# Estimates from a network trained on simulations for possibly hypothetical materials (not simulated directly)

* Ag2MgSnS4 (I-42m), (001) surface: ML-r²SCAN+rVV10 E_vac − E_VBM 5.54 eV
* β-Al1.25In0.5Ga0.25O3/β-In0.25Ga1.75O3 on β-Al0.25Ga1.75O3(001): an ML model of a dielectric-dependent hybrid + SOC (remark: this method failed a lab check) valence band offset of the first layer with respect to the second layer -0.12 eV
* amorphous Ga0.65Hf0.35: ML-r²SCAN+rVV10 (remark: a learned potential made the glass) modulus of elasticity in tension 105 GPa
* amorphous SiO2 with a ZnZr overlayer: ML-DFT-r2SCAN (remark: a learned potential made the glass; this method failed a lab check) effective work function of the metal on the dielectric 3.88 eV
* AgCa on amorphous HfO2: ML-DFT-r2SCAN (remark: a learned potential made the glass) unrelaxed work of separation 2.43 J m-2
* CsInBiSb3 (Pnma, no. 62): ML-r²SCAN+rVV10 B0 22.6 GPa
* Nb2Se3 (10-1) on BaS (100): ML-r²SCAN+rVV10 with HSE06 band edges (remark: this method failed a lab check) n-type Schottky barrier 2.07 eV
* Li3Ni12Si4 (I-43d, no. 220): ML-r²SCAN, from the Fermi surface average plasma frequency 2.37 eV
* amorphous HfSiO4 with a crystalline HfZrN2 overlayer: ML-DFT-r2SCAN (remark: a learned potential made the glass) unrelaxed work of separation 0.87 J m-2
* C7H6IN3O (P-1): ML-r²SCAN+rVV10 predicted bandgap 2.64 eV
* InxAl1−xAs (x = 0.5)/InxGa1−xP (x = 0.75) heterojunction grown on GaAs(110): ML-HSE06 + SOC (remark: this method failed a lab check) valence band offset of the first layer with respect to the second layer 0.29 eV
* Sc2Ta2W3Re2 (I4/mmm, no. 139): ML-DFT-r2SCAN rigidity modulus 89 GPa